Compound  Space group  Theory  Zero point energy [meV/atom]
HfCuSi  Pnma, no. 62  ML-DFT-r2SCAN  38.2